Surrogate-model predictions

rutile SnO2, Te_O-Fe_i complex; ML-estimated HSE06 (remark: shallow levels aren't counted); E_C − ε(+3/+2): 2.07 eV